Machine-learning estimates, not calculations

1. ruthenium aluminide (100)/V3B4(112): ML-r2SCAN+rVV10 work of separation W_sep 5.54 J/m2
2. SrGd2O4(001)/silver metasilicate (010): ML-r2SCAN+rVV10 work of separation W_sep 1.55 J/m2
3. PtIn2(111)/Bi2OS2(001): ML-r2SCAN+rVV10 (remark: this method failed a lab check: work of separation) work of separation W_sep 0.53 J/m2
4. nickel(100)/CaAgP(10-10): ML-r2SCAN+rVV10 (remark: this method failed a lab check: work of separation) work of separation W_sep 3.05 J/m2
5. Pm-3m NbRh3(111) on P63/mmc Tc(0001): ML-r2SCAN+rVV10 work of separation W_sep 5.6 J/m2
6. Ta2Ni(101)/LaGa2(10-11): ML-r2SCAN+rVV10 work of separation W_sep 3.15 J/m2
7. Nb3Au(111)/magnesium bromide (0001): ML-r2SCAN+rVV10 (remark: this method failed a lab check: work of separation) work of separation W_sep 0.51 J/m2
8. pentatitanium trisilicide (10-11)/ditungsten boride (101): ML-r2SCAN+rVV10 work of separation W_sep 5.27 J/m2
9. osmium(10-10)/CZTS(100): ML-r2SCAN+rVV10 (remark: this method failed a lab check: work of separation) work of separation W_sep 2.52 J/m2
10. film of iridium(111) on layered boron nitride-structured boron nitride (0001): ML-r2SCAN+rVV10 (remark: this method failed its lab check) work of separation W_sep 0.44 J/m2
11. P63/mmc Cd(10-10) on P63/mmc WSe2(0001): ML-r2SCAN+rVV10 (remark: this method failed a lab check: work of separation) work of separation W_sep 0.44 J/m2
12. bcc tungsten(110)/niobium digermanide (0001): ML-r2SCAN+rVV10 work of separation W_sep 4.59 J/m2
13. Pm-3m ScAl3(110) on Pm-3m NiAl(110): ML-r2SCAN+rVV10 work of separation W_sep 3.15 J/m2
14. Fm-3m VN(100) on Pm-3m KHgF3(110): ML-r2SCAN+rVV10 (remark: this method failed a lab check: work of separation) work of separation W_sep 1.99 J/m2
15. LiZn(110)/Mg2NF(001): ML-r2SCAN+rVV10 (remark: this method failed a lab check: work of separation) work of separation W_sep 0.97 J/m2
16. gallium antimonide (100)/niobium iron antimonide (110): ML-r2SCAN+rVV10 work of separation W_sep 1.8 J/m2
17. Pa-3 PtP2(100) on I4/mmm Ba3In2O6(001): ML-r2SCAN+rVV10 work of separation W_sep 1.64 J/m2
18. HgIn(11-20)/ytterbium disilicide (11-21): ML-r2SCAN+rVV10 work of separation W_sep 1.35 J/m2
19. diyttrium carbide (0001)/bismuth metasilicate (110): ML-r2SCAN+rVV10 (remark: this method failed a lab check: work of separation) work of separation W_sep 3.45 J/m2
20. PdCoO2(01-12)/Ti3AlN(110): ML-r2SCAN+rVV10 work of separation W_sep 4.36 J/m2
21. AuSn4(010)/zirconium silicon sulfide (001): ML-r2SCAN+rVV10 work of separation W_sep 0.46 J/m2
22. Pm-3m HfRu(100) on Pmc21 AlInN2(010) [wurtzite (10-10)]: ML-r2SCAN+rVV10 (remark: this method failed a lab check: work of separation) work of separation W_sep 3.38 J/m2
23. cubic lanthanum(110)/lithium zinc nitride (100): ML-r2SCAN+rVV10 (remark: this method failed a lab check: work of separation) work of separation W_sep 2.56 J/m2
24. barium iodide (001)/La2GeI2(0001): ML-r2SCAN+rVV10 work of separation W_sep 0.16 J/m2
25. chrome carbide (001)/AlGaAs2(112) [zincblende (110)]: ML-r2SCAN+rVV10 (remark: this method failed a lab check: work of separation) work of separation W_sep 2.78 J/m2
26. Co2AlSi2(0001)/trigonal lanthanum oxide (01-11): ML-r2SCAN+rVV10 (remark: this method failed a lab check: work of separation) work of separation W_sep 1.62 J/m2
27. Ti2AlC(0001)/barium oxide (100): ML-r2SCAN+rVV10 (remark: this method failed a lab check: work of separation) work of separation W_sep 1.36 J/m2
28. indium(001)/strontium fluoride (110): ML-r2SCAN+rVV10 (remark: this method failed a lab check: work of separation) work of separation W_sep 0.34 J/m2
29. silver subfluoride (10-10)/platinum tetrafluoride (010): ML-r2SCAN+rVV10 (remark: this method failed a lab check: work of separation) work of separation W_sep 1.24 J/m2
30. barium indate (100)/silver aluminum selenide (101): ML-r2SCAN+rVV10 work of separation W_sep 2.61 J/m2
31. P63/m Nb3S4(11-20) on P4/nbm BaAl2Te4(100): ML-r2SCAN+rVV10 (remark: this method failed a lab check: work of separation) work of separation W_sep 0.57 J/m2
32. calcium tungstate (101)/Sr2ZnN2(110): ML-r2SCAN+rVV10 work of separation W_sep 1.23 J/m2